A fitted model's guesses for known or invented materials

compound	symmetry	case	method	result
Zr$_{3}$Co$_{2}$Ge$_{2}$(10$\bar{1}$0) surface	P6$_{3}$/mmc, hexagonal	-	ML-DFT (r2SCAN)	E$_{ad}$ of C using r²SCAN 1.25 eV
CaSr3S4	P4/mmm	(111) surface, from the bulk band edges	ML-hybrid DFT (HSE06)	ionization energy 5.22 eV